{"compound": "Ba₃Mg₂Pt₃In intermetallic", "space_group": "Amm2", "method": "ML-DFT-r2SCAN", "universal anisotropy index": 0.4}
{"compound": "Ge₅Hf₃Ru₁₀Ti₂", "space_group": "Fm3̄m", "method": "ML-DFT-r2SCAN", "universal anisotropy index": 0.04}